# Values estimated by a neural network

| formula | space group | method | birefringence at 589 nm |
|---|---|---|---|
| Ca$_6$TeO$_2$S$_3$ | C2/m, no. 12 | ML-r2SCAN+rVV10 shifted to the HSE06 gap | 0.049 |
| C$_{10}$H$_{12}$I$_2$O$_4$Cd | P2/c, no. 13 | ML-r2SCAN+rVV10 shifted to the HSE06 gap | 0.190 |
| Ho2Fe2O5 | Pna21 | ML-r2SCAN shifted to the HSE06 gap | 0.052 |
| LaTa7O19 | Amm2 | ML-r2SCAN shifted to the HSE06 gap | 0.154 |